ML-r²SCAN gives a (10-14) slab of zirconium vanadium silicide (ZrVSi2) (R-3m) a surface energy γ of 1.35 J/m2.